Surrogate-model predictions

rhombohedral LaAlO3 [R-3c], vacant O site next to one Fe atom in place of a host La atom | estimated HSE06 (remark: shallow levels aren't counted) | ε(-2/-3) above the valence band maximum 5.2 eV
wurtzite ZnO, As at a site normally held by Zn with a single N interstitial as its nearest neighbour | estimated HSE06 (remark: shallow levels aren't counted) | transition level above valence band (+2/+1) 1.67 eV
w-AlN, Nb on Al's site next to Se on N's site | ML-estimated HSE06 | binding energy (attraction positive) for Nb_Al(+1) + Se_N(+1) → Nb_Al–Se_N(+2) -0.23 eV
h-BN [P63/mmc], nearest-neighbor pair of Sr at a B site and Si replacing a N atom | surrogate HSE06 | binding energy (positive if they attract) (Si_N(+1) + Sr_B(0) → Si_N–Sr_B(+1)) 3.43 eV
monoclinic HfO2 [P21/c], nearest-neighbor pair of a Hf vacancy and a Te_O substitution | ML-HSE06 | defect-pair binding energy for Te_O(0) + v_Hf(-4) → Te_O–v_Hf(-4) 2.5 eV
cubic diamond (C), Sn on C's site next to interstitial N | surrogate HSE06 (remark: shallow levels aren't counted) | energy of the +1/0 transition above the valence band top 1.98 eV
SiGe, ordered as zinc blende (the real alloy is random), interstitial Fe with Ga at a site normally held by Si as its nearest neighbour | ML-predicted HSE06 | binding energy (attraction positive) for Ga_Si(-1) + Fe_i(+1) → Ga_Si–Fe_i(0) 0.41 eV
zinc-blende GaAs, 1NN complex of substitutional O on the As site with one O atom in place of a host As atom | estimated HSE06 (remark: shallow levels aren't counted) | thermodynamic charge transition level (+2/0) from the valence band 0.48 eV